Crystal  Symmetry  System  Method  Remark  Transition level below conduction band (0/-1) [eV]
K3VO3S  No. 11  Cl replacing S (Cl_S)  ML-DFT-HSE06  further charges may be stable  0.28
BiB2O4F  No. 145  S replacing F (S_F)  ML-r²SCAN with HSE06 band edges  further charges may be stable  3.66
Rb2AgNbS4  Fddd  W on Nb's site  ML-DFT-HSE06  further charges may be stable  0.16
Ag2CdGeTeS3  No. 8  vacant Ag site (Va_Ag)  ML-DFT-HSE06  further charges may be stable  1.09
Bi2O2(SeO3)  No. 39  N replacing O (N_O)  ML-DFT-HSE06  further charges may be stable  2.96
magnesium tin arsenide MgSnAs2  No. 122  C replacing As (C_As)  ML-r²SCAN+rVV10 with HSE06 band edges  further charges may be stable  1.25
potassium bismuth titanium oxide KBiTi2O6  No. 28  K interstitial (K_i)  ML-DFT-HSE06  further charges may be stable  0.27
Mg4Ta2O9  P-3c1  Ta on Mg's site  ML-DD-RSH-CAM  further charges may be stable  1.25
CdSnAsP  No. 24  S replacing As (S_As)  ML-r²SCAN+rVV10 with HSE06 band edges  further charges may be stable  0.01
Li8Ta2Se9  P-1  Se vacancy  ML-r²SCAN with HSE06 band edges  further charges may be stable  0.01
bismuth magnesium sulfide Bi4MgS7  No. 8  Bi antisite on the S site (Bi_S)  ML-DFT-HSE06  further charges may be stable  0.83
AcPuN2Br  No. 11  Pu interstitial (Pu_i)  ML-DFT-HSE06  further charges may be stable  0.28